Estimates from a network trained on simulations for real and hypothetical materials (not calculations).

[ML-r²SCAN+rVV10] ZrAsTe (Immm): ΔE_f = -1.04 eV per atom